Estimated by a model fitted to DFT

At the ML-predicted HSE level, niobium replacing aluminum complexed with germanium replacing lanthanum in rhombohedral lanthanum aluminate in R-3c (remark: shallow levels aren't counted) shows a (−/2−) charge transition level below the CBM of 0.55 eV.
According to ML-estimated HSE, a vacant silicon site complexed with lanthanum replacing hafnium in hafnon (hafnium silicate) (remark: shallow levels aren't counted) has a (0/−) charge transition level below the CBM of 6.04 eV.
According to ML-HSE, a native oxygen interstitial complexed with boron replacing zirconium in monoclinic zirconia in P2_1/c (remark: shallow levels aren't counted) has a (+/0) charge transition level below the CBM of 3.81 eV.
At the surrogate HSE level, zinc replacing aluminum complexed with cadmium replacing aluminum in corundum (alumina) (remark: shallow levels aren't counted) shows a (0/−) charge transition level below the CBM of 7.05 eV.
According to estimated HSE, interstitial chromium complexed with a vacant oxygen site in ZnO (zinc oxide) (remark: shallow levels aren't counted) has a (+/0) charge transition level below the CBM of 0.2 eV.
At the ML-estimated HSE level, interstitial manganese complexed with interstitial lithium in GaN (gallium nitride) (remark: shallow levels aren't counted) shows a (4+/3+) charge transition level below the CBM of 3 eV.
At the ML-HSE level, interstitial copper complexed with manganese replacing zirconium in monoclinic HfZrO4 (HZO) in Pc (ordered mixed crystal) (remark: shallow levels aren't counted) shows a (2+/+) charge transition level below the CBM of 4.15 eV.
According to ML-HSE, B on Zn's site next to Ga on Zn's site in zinc-blende ZnSe in F-43m (remark: shallow levels aren't counted) has a (2+/0) charge transition level below the CBM of 0.42 eV.
At the ML-HSE level, potassium replacing indium complexed with aluminum replacing indium in InP (indium phosphide) (remark: shallow levels aren't counted) shows a (0/−) charge transition level below the CBM of 0.9 eV.
According to ML-predicted HSE, a vacant gallium site complexed with beryllium replacing gallium in GaP (gallium phosphide) (remark: shallow levels aren't counted) has a (0/−) charge transition level below the CBM of 1.55 eV.
At the ML-predicted HSE level, a vacant oxygen site complexed with fluorine replacing oxygen in ceria (CeO2) in Fm-3m (remark: shallow levels aren't counted) shows a (3+/2+) charge transition level below the CBM of 0.77 eV.
According to surrogate HSE, interstitial sodium complexed with manganese replacing zinc in monoclinic InGaZnO4 (IGZO) in P2/m (ordered mixed crystal) (remark: shallow levels aren't counted) has a (3+/2+) charge transition level below the CBM of 2.85 eV.
According to ML-predicted HSE, tantalum replacing indium complexed with nitrogen replacing oxygen in bixbyite indium oxide (remark: shallow levels aren't counted) has a (5+/3+) charge transition level below the CBM of 1.95 eV.
According to estimated HSE, niobium replacing yttrium complexed with germanium replacing yttrium in bixbyite yttrium oxide (remark: shallow levels aren't counted) has a (2−/3−) charge transition level below the CBM of 0.47 eV.
At the ML-predicted HSE level, interstitial manganese complexed with silicon replacing nitrogen in AlN (aluminum nitride) (remark: shallow levels aren't counted) shows a (0/−) charge transition level below the CBM of 1.24 eV.
According to surrogate HSE, interstitial copper complexed with calcium replacing tin in rutile tin dioxide in P4_2/mnm (remark: shallow levels aren't counted) has a (+/0) charge transition level below the CBM of 1.75 eV.
According to surrogate HSE, yttrium replacing silicon complexed with carbon replacing oxygen in α-quartz silica in P3_221 (remark: shallow levels aren't counted) has a (−/2−) charge transition level below the CBM of 1.95 eV.
According to estimated HSE, interstitial sodium complexed with interstitial copper in MgO (magnesium oxide) (remark: shallow levels aren't counted) has a (2+/0) charge transition level below the CBM of 1.22 eV.
At the ML-HSE level, a vacancy of Ge next to interstitial vanadium (V, which isn't a vacancy) in diamond-cubic Ge in Fd-3m (remark: shallow levels aren't counted) shows a (+/−) charge transition level below the CBM of 0.66 eV.
At the ML-predicted HSE level, carbon replacing hafnium complexed with arsenic replacing hafnium in o-hafnium oxide in Pca2_1 (remark: shallow levels aren't counted) shows a (3−/5−) charge transition level below the CBM of 1.06 eV.
According to surrogate HSE, Mg on B's site next to Zn on B's site in h-BN in P63/mmc (remark: shallow levels aren't counted) has a (−/2−) charge transition level below the CBM of 2.02 eV.
At the ML-estimated HSE level, Mg on Mo's site next to N on S's site in 2H-MoS2 in P63/mmc (remark: shallow levels aren't counted) shows a (−/2−) charge transition level below the CBM of 0.59 eV.
According to estimated HSE, Nb on Be's site next to Si on Be's site in wurtzite BeO in P63mc (remark: shallow levels aren't counted) has a (0/−) charge transition level below the CBM of 2.31 eV.
According to ML-predicted HSE, silicon replacing tungsten complexed with lithium replacing tungsten in 2H-tungsten disulfide in P6_3/mmc (remark: shallow levels aren't counted) has a (2−/3−) charge transition level below the CBM of 0.29 eV.